Ta7Ru6 in No. 166, ruthenium–tantalum anti-site defect pair, charge: 0 / ML-r2SCAN / total energy change on exchanging the positions of two nearby atoms: 0.43 eV
CrGa2Zn3 in Cmmm, Ga and Cr on each other's sites, charge: 0 / ML-r2SCAN / total energy change on exchanging the positions of two nearby atoms: 1.06 eV
Ca4Mg3Cd2O9 in No. 164, cadmium–magnesium anti-site defect pair, charge: 0 / ML-r2SCAN / total energy change on exchanging the positions of two nearby atoms: -0.21 eV
Y5Si2Te in No. 140, tellurium–silicon anti-site defect pair, charge: 0 / ML-r2SCAN / total energy change on exchanging the positions of two nearby atoms: 0.95 eV
La2Pr2NdScNb2O14 in P-1, Nb and Sc on each other's sites, charge: 0 / ML-r2SCAN / total energy change on exchanging the positions of two nearby atoms: 0.86 eV
Mg2SiS4 in No. 122, silicon–magnesium anti-site defect pair, charge: 0 / ML-r2SCAN / total energy change on exchanging the positions of two nearby atoms: 2.64 eV
ReFe4Al2 in Pnnm, Fe and Al on each other's sites, charge: 0 / ML-r2SCAN / total energy change on exchanging the positions of two nearby atoms: 0.49 eV
Sr3La6In10Ge8 in No. 2, germanium–indium anti-site defect pair, charge: 0 / ML-r2SCAN / total energy change on exchanging the positions of two nearby atoms: 0.07 eV
La3AlCrS7 in No. 173, aluminum–chromium anti-site defect pair, charge: 0 / ML-r2SCAN / total energy change on exchanging the positions of two nearby atoms: 1.21 eV
Co2Zn in No. 176, zinc–cobalt anti-site defect pair, charge: 0 / ML-r2SCAN / total energy change on exchanging the positions of two nearby atoms: 0.12 eV
WRh9Al2 in No. 123, aluminum–tungsten anti-site defect pair, charge: 0 / ML-r2SCAN / total energy change on exchanging the positions of two nearby atoms: -0.07 eV
AuSb2As in Cm, Sb and Au on each other's sites, charge: 0 / ML-r2SCAN / total energy change on exchanging the positions of two nearby atoms: 0.38 eV
Tl2Sb3SeO4F13 in No. 2, oxygen–thallium anti-site defect pair, charge: 0 / ML-r2SCAN / total energy change on exchanging the positions of two nearby atoms: 2.86 eV
SiTeP2C in No. 140, silicon–tellurium anti-site defect pair, charge: 0 / ML-r2SCAN / total energy change on exchanging the positions of two nearby atoms: 3.10 eV
Ba2Ca4Si3O12 in P3m1, Ca and Si on each other's sites, charge: 0 / ML-r2SCAN / total energy change on exchanging the positions of two nearby atoms: 4.49 eV
V3Si (trivanadium silicide) in No. 59, vanadium–silicon anti-site defect pair, charge: 0 / ML-r2SCAN / total energy change on exchanging the positions of two nearby atoms: 1.44 eV